Estimated by a model fitted to DFT

When Ga on Si's site next to interstitial C in alpha-quartz SiO2 (P3221) is calculated with ML-estimated HSE06, the binding energy for Ga_Si(-1) + C_i(0) → Ga_Si–C_i(-1) is 0.46 eV.
We ran ML-HSE06 on Y on Ga's site next to interstitial Cu in wurtzite GaN and found that its fixed-charge binding energy for Y_Ga(0) + Cu_i(+1) → Y_Ga–Cu_i(+1) is 0.28 eV.
We ran ML-predicted HSE06 on an interstitial N atom in the first coordination shell of Hf occupying one In site in zinc-blende InP and found that its Fermi-level-dependent binding energy at the conduction band's bottom is 0.94 eV.
We ran ML-estimated HSE06 on Ca on B's site next to interstitial Co in zinc-blende BAs (remark: shallow levels aren't counted) and found that its ε(+1/0) − E_V is 0.18 eV.
When the Cu_In substitutional defect with substitutional Mo on the In site as its nearest neighbour in bixbyite In2O3 (Ia-3) is calculated with surrogate HSE06 (remark: shallow levels aren't counted), the thermodynamic +2/+1 level above the valence band is 0.96 eV.
We ran ML-estimated HSE06 on substitutional Ti on the Hf site and I on the O sublattice side by side in HfZrO4 (Pc) (an ordered alloy) and found that its complex binding energy, I_O(-1) + Ti_Hf(-1) → I_O–Ti_Hf(-2) is 0.88 eV.
When a nearest-neighbor pair of a Sr atom occupying a Hf site and B at a Hf site in monoclinic HfO2 is calculated with surrogate HSE06, the binding energy (positive if they attract) (Fermi level at the conduction band's bottom) is -0.11 eV.
When vacancy-assisted S on O sites (with V_O) in charge state +2 in Y2O3 (bixbyite) is calculated with ML-predicted HSE06, the migration energy is 1.85 eV.
When an Al atom occupying a Si site next to Ge replacing a C atom in 4H-SiC is calculated with ML-predicted HSE06, the fixed-charge binding energy (q = 0) is 0.77 eV.
When the nearest-neighbour pair of a single F atom replacing As and one F atom in place of a host As atom in zinc-blende GaAs (F-43m) is calculated with surrogate HSE06, the binding energy (positive if they attract) (between neutral defects) is 1.38 eV.
When a single Cr interstitial with Na at an interstitial site as its nearest neighbour in hexagonal La2O3 is calculated with ML-predicted HSE06 (remark: shallow levels aren't counted), the ε(+4/+3) − E_V is 1.78 eV.
When Ta at a site normally held by Zn with a single F interstitial as its nearest neighbour in B4 ZnO is calculated with surrogate HSE06, the binding energy for E_F pinned at the conduction band's bottom is 0.9 eV.
When a single S atom replacing O and substitutional Se on the O site side by side in θ-Al2O3 is calculated with ML-predicted HSE06 (remark: shallow levels aren't counted), the transition level above valence band (+2/0) is 1.89 eV.
We ran ML-HSE06 on a F_O substitution beside substitutional Be on the Ti sublattice in rutile TiO2 and found that its binding energy for E_F pinned at the host's own trapped hole's level is 0.31 eV.
When Sc occupying one Ge site adjacent to the Al-on-Ge substitution in SiGe, ordered as zinc blende (the real alloy is random) is calculated with estimated HSE06, the binding energy (positive if they attract) (Al_Ge(-1) + Sc_Ge(-1) → Al_Ge–Sc_Ge(-2)) is -0.32 eV.
When Li at a Ga site paired with Se in place of one O atom in β-Ga2O3 is calculated with ML-estimated HSE06 (remark: shallow levels aren't counted), the +4/+2 ionization level above the VBM is 1.52 eV.